Surrogate-model predictions

[estimated DFT-HSE06] BN (F-43m), La on B's site next to interstitial Cl: pair binding energy (La_B⁺¹ + Cl_i⁺¹ ⇌ (La_B-Cl_i)⁺², energy released on pairing) = 0.35 eV
[ML-DFT-HSE06] bixbyite In2O3, Ti-Ti pair (Ti_In–Ti_In): pair binding energy (neutral pair from neutral constituents, energy released on pairing) = -0.25 eV
[surrogate DFT-HSE06] HfO2 (Pca21), substitutional S on the O site adjacent to a vanadium interstitial: pair binding energy (S_O⁺⁴ + vanadium_i⁺³ ⇌ (S_O-vanadium_i)⁺⁷, energy released on pairing) = -1.59 eV
[estimated DFT-r2SCAN] Al2O3 (C2/m), N_i diffusion, θ-phase, q=+1: migration barrier = 1.56 eV
[surrogate DFT-HSE06] wurtzite GaN (P63mc), Li-Zr pair (Li_Ga–Zr_Ga) (remark: shallow levels aren't counted): acceptor level (-1/0) above E_v = 0.72 eV
[ML-DFT-HSE06] CuAu-type In0.5Ga0.5As, Re-Re pair (Re_Ga–Re_Ga), an ordered alloy (remark: shallow levels aren't counted): donor level (0/+1) below E_c = 0.24 eV
[ML-predicted DFT-r2SCAN] SiC (F-43m), diffusion of the Cr_C-V_C complex, 3C, q=+3: migration barrier = 6.28 eV
[ML-predicted DFT-HSE06] MgO (Fm-3m), Te_i diffusion, rock-salt, q=0: migration barrier = 0.93 eV
[ML-DFT-r2SCAN] ZrO2 (P21/c), Ge migration by the interstitial mechanism, monoclinic, charge -2: migration barrier = 1.92 eV
[surrogate DFT-HSE06] Si-I, Au-Sc pair (Au_Si–Sc_Si): pair binding energy (neutral pair from neutral constituents, energy released on pairing) = 1.75 eV
[surrogate DFT-HSE06] wurtzite AlN (P63mc), Ca-Na pair (Ca_Al–Na_i): pair binding energy (neutral pair from neutral constituents, energy released on pairing) = 5.36 eV
[ML-estimated DFT-r2SCAN] AlAs (F-43m), W_i diffusion, zinc-blende, q=+4: migration barrier = 1.78 eV
[surrogate DFT-HSE06] tungstenite (WS2) (P63/mmc), K-O pair (K_W–O_S) (remark: shallow levels aren't counted): acceptor level (-1/0) above E_v = 0.32 eV
[surrogate DFT-HSE06] Si2N2O (Cmc21), Re_i diffusion, orthorhombic, q=0: migration barrier = 0.89 eV
[ML-predicted DFT-HSE06] InGaZnO4 (P2/m), S-Y pair (S_O–Y_Zn), an ordered alloy: pair binding energy (S_O⁺² + Y_Zn⁺¹ ⇌ (S_O-Y_Zn)⁺³, energy released on pairing) = -0.59 eV
[ML-predicted DFT-HSE06] 2H-MoS2 (P63/mmc), W on Mo's site next to interstitial Cr: pair binding energy (W_Mo⁰ + Cr_i⁰ ⇌ (W_Mo-Cr_i)⁰, energy released on pairing) = 0.06 eV
[surrogate DFT-HSE06] Ga2O3 (C2/m), H migration by the interstitial mechanism, β-phase, charge -1: migration barrier = 1.03 eV
[ML-DFT-HSE06] α-quartz SiO2 (P3221), Y on Si's site next to Y on Si's site: pair binding energy (neutral pair from neutral constituents, energy released on pairing) = 1.27 eV
[ML-estimated DFT-HSE06] ordered Hf0.5Zr0.5O2 (Pc), Lu-Si pair (Lu_Hf–Si_Zr), an ordered alloy (remark: shallow levels aren't counted): donor level (0/+1) above E_v = 0.69 eV
[estimated DFT-HSE06] tetragonal rutile SnO2, C-F pair (C_Sn–F_O): pair binding energy (C_Sn⁺¹ + F_O⁺¹ ⇌ (C_Sn-F_O)⁺², energy released on pairing) = 0.7 eV
[ML-predicted DFT-HSE06] wurtzite ZnO (P63mc), Fe-Ge pair (Fe_Zn–Ge_Zn): pair binding energy (Fermi level in the middle of the gap, energy released on pairing) = -0.39 eV
[ML-predicted DFT-r2SCAN] Pt (Fm-3m), Co migration by the vacancy mechanism, fcc, on Pt's site, paired with a vacancy of Pt: migration barrier = 1.27 eV
[ML-DFT-HSE06] Cu2O (Pn-3m), Cl-Ga pair (Cl_O–Ga_Cu): pair binding energy (Fermi level in the middle of the gap, energy released on pairing) = 0.5 eV
[ML-predicted DFT-HSE06] Ge-I, Co-Te pair (Co_Ge–Te_Ge): pair binding energy (Co_Ge⁻¹ + Te_Ge⁺² ⇌ (Co_Ge-Te_Ge)⁺¹, energy released on pairing) = 1.03 eV